Formula, Space group, Method, Result
CaYF6, "P-1, No. 2", ML-r2SCAN meta-GGA, 33 component of the elastic stiffness tensor in Voigt notation 84 GPa
Pr3Nb3PtO16, "P-1, No. 2", ML-r2SCAN meta-GGA, average LO phonon energy 52.5 meV